Task: estimate the ML-r²SCAN result for the (010) facet of CaAlO(YO₃) in Pccn, no. 56 (from the bulk band edges).
Answer: ionization potential 5.06 eV

Q: What does ML-r²SCAN give for the (31̄0) facet of Pb₂CdTeO₆ in P1, no. 1 (from the bulk band edges)?
A: The ionization potential is 6.00 eV.

Q: What does ML-r²SCAN+U give for the (101̄4) facet of MgTiO₃ in R3̄, no. 148 (from the bulk band edges)?
A: The ionization potential is 7.75 eV.

Q: What does ML-HSE06 give for the (0001) facet of Sr₃Lu₄O₉ in R32, no. 155 (from the bulk band edges)?
A: The ionization potential is 2.78 eV.

Task: estimate the ML-r²SCAN result for the (100) facet of CuFeO₂ in Pna2₁, no. 33 (from the bulk band edges).
Answer: ionization potential 5.04 eV

Task: estimate the ML-r²SCAN+rVV10 result for the (1-10) surface of C7H12Ca2O11Te in P-1 (from the bulk band edges).
Answer: ionization potential 6.26 eV

Task: estimate the ML-HSE06 result for the (110) facet of CdSnAs₂ in I4̄2d, no. 122 (from the bulk band edges).
Answer: ionization potential 5.21 eV

Q: What does ML-r²SCAN give for the (112) facet of CaSr₂RhO₄F in I4/mcm, no. 140 (from the bulk band edges)?
A: The ionization potential is 2.84 eV.

Task: estimate the ML-r²SCAN result for the (111) surface of LiAgIn2Te4 in Pc (from the bulk band edges).
Answer: ionization potential 5.43 eV

Q: What does ML-HSE06 give for the (0001) surface of GeBi2Te4 in R-3m (from the bulk band edges)?
A: The ionization potential is 5.10 eV.

Task: estimate the ML-r²SCAN result for the (101̄0) facet of Ba₃Ta₆Ge₄O₂₆ in P6̄2m, no. 189 (from the bulk band edges).
Answer: ionization potential 7.74 eV

Task: estimate the ML-HSE06 result for the (131̄) facet of LiAsO₃ in C2/c, no. 15 (from the bulk band edges).
Answer: ionization potential 9.50 eV

Q: What does ML-r²SCAN+U give for the (211) facet of Ce₂MoO₅ in I4/m, no. 87 (from the bulk band edges)?
A: The ionization potential is 4.01 eV.

Q: What does ML-r²SCAN give for the (011) facet of Zn₂TiO₄ in P2₁/c, no. 14 (from the bulk band edges)?
A: The ionization potential is 7.12 eV.

Q: What does ML-HSE06 give for the (101) facet of AuAsO₂ in C2, no. 5 (from the bulk band edges)?
A: The ionization potential is 6.21 eV.

Task: estimate the ML-r²SCAN result for the (101̄0) facet of SrYZn₃GaO₇ in P6₃mc, no. 186 (from the bulk band edges).
Answer: ionization potential 5.67 eV

Q: What does ML-r²SCAN+rVV10 give for the (102̄) facet of KLaSiTe₄ in P2₁, no. 4 (from the bulk band edges)?
A: The ionization potential is 4.62 eV.

Q: What does ML-HSE06 give for the (101̄3) facet of Ca₃(BO₃)As in P6₃/mmc, no. 194 (from the bulk band edges)?
A: The ionization potential is 3.86 eV.

Q: What does ML-HSE06 give for the (311̄) facet of KLuGeSe₃ in P2₁/m, no. 11 (from the bulk band edges)?
A: The ionization potential is 4.69 eV.

Q: What does ML-r²SCAN+rVV10 give for the (010) facet of K₂SiAs₂ in Ibam, no. 72 (from the bulk band edges)?
A: The ionization potential is 2.75 eV.

Q: What does ML-r²SCAN give for the (01-18) surface of Sr2NBr in R-3m (from the bulk band edges)?
A: The ionization potential is 3.21 eV.

Task: estimate the ML-HSE06 result for the (100) facet of K₂Li₂TiS₄ in P4₂/mcm, no. 132 (from the bulk band edges).
Answer: ionization potential 5.66 eV

Task: estimate the ML-HSE06 result for the (11-1) surface of Sc3In3FeRhO12 in P-1 (from the bulk band edges).
Answer: ionization potential 6.07 eV

Task: estimate the ML-r²SCAN result for the (011) surface of KHSi2O5 in Pnma (from the bulk band edges).
Answer: ionization potential 6.52 eV